Q: What does ML-r2SCAN+rVV10 give for amorphous SiBTiOx (Si:B:Ti = 50:36:14) (remark: a learned potential made the glass)?
A: The formation energy per atom (E_form) is -2.9 eV per atom.

Q: What does ML-r2SCAN+rVV10 give for amorphous CaBHfTaOx (Ca:B:Hf:Ta = 45:36:12:7) (remark: a learned potential made the glass)?
A: The formation energy per atom (E_form) is -3.2 eV per atom.

Q: What does ML-r2SCAN+rVV10 give for amorphous Zr76Al17K7 oxide (remark: a learned potential made the glass)?
A: The formation energy per atom (E_form) is -3.6 eV per atom.

Task: estimate the ML-r2SCAN+rVV10 result for amorphous InGeWOx (In:Ge:W = 59:21:20) (remark: a learned potential made the glass).
Answer: formation energy per atom (E_form) -1.9 eV per atom

Q: What does ML-r2SCAN+rVV10 give for amorphous Ta–C–N–H (38 at.% Ta, 19 at.% C, 8 at.% N and 35 at.% H, mass density 2.236 g cm⁻³) (remark: a learned potential made the glass)?
A: The formation energy per atom (E_form) is -0.3 eV per atom.

Q: What does ML-DFT (r2SCAN) give for amorphous Ni–W–B (85 at.% Ni, 12 at.% W and 3 at.% B) (remark: a learned potential made the glass)?
A: The formation energy per atom (E_form) is 0.1 eV per atom.

Q: What does ML-r2SCAN+rVV10 give for amorphous zinc gallium oxide (Ga/(Zn+Ga) = 0.16) (remark: a learned potential made the glass)?
A: The formation energy per atom (E_form) is -1.6 eV per atom.

Task: estimate the ML-DFT (r2SCAN) result for amorphous Ta–Co–B (91 at.% Ta, 5 at.% Co and 4 at.% B) (remark: a learned potential made the glass).
Answer: formation energy per atom (E_form) 0.1 eV per atom

Task: estimate the ML-r2SCAN+rVV10 result for amorphous Ga–Ge–As–S (30 at.% Ga, 25 at.% Ge, 12 at.% As and 33 at.% S) (remark: a learned potential made the glass).
Answer: formation energy per atom (E_form) -0.3 eV per atom

Task: estimate the ML-r2SCAN+rVV10 result for amorphous Si-Hf-Al-O-N (cation ratio Si:Hf:Al = 56:37:7, N/(N+O) = 0.4) (remark: a learned potential made the glass).
Answer: formation energy per atom (E_form) -2.4 eV per atom

Q: What does ML-r2SCAN+rVV10 give for amorphous TaWNbOx (Ta:W:Nb = 73:15:12) (remark: a learned potential made the glass)?
A: The formation energy per atom (E_form) is -2.9 eV per atom.

Task: estimate the ML-r2SCAN+rVV10 result for amorphous Zr48Nb32La20 oxide (remark: a learned potential made the glass).
Answer: formation energy per atom (E_form) -3.4 eV per atom

Q: What does ML-DFT (r2SCAN) give for amorphous Co–W–Ge (15 at.% Co, 13 at.% W and 72 at.% Ge) (remark: a learned potential made the glass)?
A: The formation energy per atom (E_form) is 0.2 eV per atom.

Task: estimate the ML-r2SCAN+rVV10 result for amorphous InZnGaSnOx (In:Zn:Ga:Sn = 72:19:5:4) (remark: a learned potential made the glass).
Answer: formation energy per atom (E_form) -1.7 eV per atom

Q: What does ML-r2SCAN+rVV10 give for amorphous Si52S35Ba13 oxide (remark: a learned potential made the glass)?
A: The formation energy per atom (E_form) is -2.6 eV per atom.

Q: What does ML-r2SCAN+rVV10 give for amorphous BiTaOx (Bi:Ta = 58:42) (remark: a learned potential made the glass)?
A: The formation energy per atom (E_form) is -2.2 eV per atom.

Task: estimate the ML-DFT (r2SCAN) result for amorphous Zr–Ti–Ta–Si (38 at.% Zr, 14 at.% Ti, 12 at.% Ta and 36 at.% Si) (remark: a learned potential made the glass).
Answer: formation energy per atom (E_form) -0.5 eV per atom

Q: What does ML-r2SCAN+rVV10 give for amorphous LaNbTiOx (La:Nb:Ti = 48:34:18) (remark: a learned potential made the glass)?
A: The formation energy per atom (E_form) is -3.4 eV per atom.

Task: estimate the ML-r2SCAN+rVV10 result for amorphous Ge–Si–Se (9 at.% Ge, 61 at.% Si and 30 at.% Se) (remark: a learned potential made the glass).
Answer: formation energy per atom (E_form) 0.0 eV per atom

Q: What does ML-r2SCAN+rVV10 give for amorphous Co–Al–W (48 at.% Co, 32 at.% Al and 20 at.% W, mass density 2.343 g cm⁻³) (remark: a learned potential made the glass)?
A: The formation energy per atom (E_form) is 0.1 eV per atom.

Q: What does ML-r2SCAN+rVV10 give for amorphous Si45Fe43Ga12 oxide (remark: a learned potential made the glass)?
A: The formation energy per atom (E_form) is -2.5 eV per atom.

Task: estimate the ML-r2SCAN+rVV10 result for amorphous HfTiLaSiOx (Hf:Ti:La:Si = 46:33:16:5) (remark: a learned potential made the glass).
Answer: formation energy per atom (E_form) -3.6 eV per atom

Q: What does ML-r2SCAN+rVV10 give for amorphous AlYSiOx (Al:Y:Si = 64:25:11) (remark: a learned potential made the glass)?
A: The formation energy per atom (E_form) is -3.4 eV per atom.

Task: estimate the ML-r2SCAN+rVV10 result for amorphous (Ga0.63In0.37)2O3 (remark: a learned potential made the glass).
Answer: formation energy per atom (E_form) -1.9 eV per atom